Cs2Y2ZnS5 in Pnma
functional: ML-r2SCAN shifted to the HSE06 gap with spin–orbit coupling
long-wavelength birefringence: 0.06